crystal & space group & theory & remark & highest-frequency Γ mode without LO–TO splitting [1/cm] \\
\hline
O13 Pd5 Sc5 & No. 164 & ML-PBEsol+U & without LO-TO splitting & 676 \\